Estimated by a model fitted to DFT

## YZn (100)/IrO2 (110) stack
ML-predicted r2SCAN+rVV10 results
work of separation: 5.66 J/m²

## P6/mmm TaB2(0001) on Cmm2 V2MoO8(010)
ML-predicted r2SCAN+rVV10 results
remark: this method failed a lab check: work of separation
work of separation: 4.1 J/m²

## VH2 (111)/BaAu2O4 (110) stack
ML-predicted r2SCAN+rVV10 results
remark: this method failed a lab check: work of separation
work of separation: 2.02 J/m²

## Pd(001) on KMgF3(110) (cubic perovskite structure)
ML-predicted r2SCAN+rVV10 results
remark: this method failed a lab check: a work of adhesion's change between two substrates
work of separation: 0.59 J/m²

## Ta2B (001)/LaAsTe (001) stack
ML-predicted r2SCAN+rVV10 results
remark: this method failed a lab check: work of separation
work of separation: 2.14 J/m²

## Cu6Sn5 (001)/Pd7Se2 (001) stack
ML-predicted r2SCAN+rVV10 results
work of separation: 2.51 J/m²

## TaSi2 (0001)/Os (0001) interface
ML-predicted r2SCAN+rVV10 results
remark: this method has passed no lab check, and failed one on pairs that react
work of separation: 4.79 J/m²

## Pd3B (010)/Ru2B3 (10-12) stack
ML-predicted r2SCAN+rVV10 results
work of separation: 3.42 J/m²

## Al (111)/cubic PbTiO3 (100) stack
ML-predicted r2SCAN+rVV10 results
remark: this method failed a lab check: work of separation
work of separation: 1.44 J/m²

## GdSb (100)/Nb5Se4 (100) stack
ML-predicted r2SCAN+rVV10 results
work of separation: 1.07 J/m²

## F-43m NdPdBi(110) on R-3m BaSiF6(10-10)
ML-predicted r2SCAN+rVV10 results
work of separation: 0.62 J/m²

## C2/m NbSb2(20-1) on P-3m1 La2O3(01-11)
ML-predicted r2SCAN+rVV10 results
remark: this method failed a lab check: work of separation
work of separation: 0.77 J/m²